# Neural-network predictions for materials that may not exist

compound	symmetry	system	functional	remark	result
(100) BaMoO4 surface	I41/amd	-	ML-DFT (r2SCAN)	-	ionization potential 7.4 eV
face-centered cubic Pt(111)/monoclinic BiVO4(110) stack	-	-	ML-r2SCAN+rVV10	this method failed a lab check	work of separation 0.9 J/m²
amorphous Ni0.8Ba0.2O1 on Ge	-	-	ML-r2SCAN with hybrid band edges	a learned potential made the glass; this method failed a lab check	electron barrier 1.9 eV
MgZn2Te3	Cc	antisite Zn on the Te sublattice, growth conditions giving the lowest defect formation energy	ML-r2SCAN+rVV10 with HSE06 band edges	further charges may be stable	formation energy with Fermi level in mid gap 2.8 eV
Ag2ZnScF7	Imm2	-	ML-hybrid DFT (HSE06)	-	electronic permittivity 2.4
Mn(MgCl4)2	P-4n2	-	ML-r2SCAN and HSE06	-	static dielectric constant 6.4
Fe6CuIrPt7Rh	P4/mmm	-	ML-DFT (r2SCAN)	-	bulk modulus 227 GPa
NaMg2InS4	Pmn21	-	ML-DFT (r2SCAN)	-	electronic permittivity by r2SCAN 4.0
Cu3Au(111) deposited on rock salt-structured LiF(001)	-	-	ML-r2SCAN+rVV10	this method failed a lab check	work of separation 0.4 J/m²
Pb(OH)Br	P21/m	at 300 K	ML-DFT (r2SCAN)	-	isotopically pure lattice thermal conductivity 1.1 W/(m K)
Na8H22PdPt3	Fm-3m	-	ML-DFT (r2SCAN)	-	formation energy -0.3 eV/atom
GaN(000-1) covered by YNi3	-	-	ML-r2SCAN with HSE06 band edges	this method failed a lab check	electron barrier 0.9 eV